ML estimates for real and hypothetical materials (not simulated directly):

With ML-r2SCAN+rVV10, we obtain for non-crystalline 77SnO2-15ZrO2-8GeO2 (mol%) (remark: a learned potential made the glass) a Young modulus of 125 GPa.
With ML-r2SCAN+rVV10, we obtain for non-crystalline 79.5ZrO2–20.5Sc2O3 (mol%) (remark: a learned potential made the glass) a Young modulus of 141 GPa.
With ML-r2SCAN+rVV10, we obtain for non-crystalline 41HfO2–34PbO–14SiO2–11SrO (mol%) (remark: a learned potential made the glass) a Young modulus of 64 GPa.
Calculations on non-crystalline Ge14Ga9Se49S28 with ML-r2SCAN+rVV10 (remark: a learned potential made the glass) yield a Young modulus of 15.8 GPa.
Calculations on non-crystalline 81Ta2O5-19Sc2O3 (mol%) with ML-r2SCAN+rVV10 (remark: a learned potential made the glass) yield a Young modulus of 97 GPa.
Calculations on non-crystalline 52GeO2-26SiO2-22SnO2 (mol%) with ML-r2SCAN+rVV10 (remark: a learned potential made the glass) yield a Young modulus of 59 GPa.
Calculations on non-crystalline Mg73H9Ni18 (2.251 g/cm3) with ML-r2SCAN+rVV10 (remark: a learned potential made the glass) yield a Young modulus of 59 GPa.
Calculations on amorphous Al91Cu9 oxide with ML-r2SCAN+rVV10 (remark: a learned potential made the glass) yield a Young modulus of 159 GPa.
With ML-r2SCAN+rVV10, we obtain for non-crystalline Si44Se31Bi25 (remark: a learned potential made the glass) a Young modulus of 35.2 GPa.
Calculations on a-Co73B17P10 with ML-r2SCAN meta-GGA (remark: a learned potential made the glass; the modulus is about 15% above a fully relaxed glass's) yield a Young modulus of 177 GPa.
Calculations on non-crystalline As19Si20Se61 with ML-r2SCAN+rVV10 (remark: a learned potential made the glass) yield a Young modulus of 13.2 GPa.
Calculations on amorphous Ge17Sb6Te57S20 with ML-r2SCAN+rVV10 (remark: a learned potential made the glass) yield a Young modulus of 19.1 GPa.
With ML-r2SCAN+rVV10, we obtain for amorphous Ge38In34Sn28 oxide (remark: a learned potential made the glass) a Young modulus of 98 GPa.
With ML-r2SCAN+rVV10, we obtain for non-crystalline Te30S70 (remark: a learned potential made the glass) a Young modulus of 13.7 GPa.
Calculations on amorphous Ga15Si12Se31S42 with ML-r2SCAN+rVV10 (remark: a learned potential made the glass) yield a Young modulus of 18.0 GPa.
With ML-r2SCAN+rVV10, we obtain for amorphous N71Si27H2 at 2.571 g/cm³ (remark: a learned potential made the glass) a Young modulus of 203 GPa.